Ge9Mg3Mn5O27 (Cmc21, no. 36) by ML-r²SCAN+U → shear modulus 65 GPa
Al2C (P-3m1) by ML-r2SCAN → shear modulus 85 GPa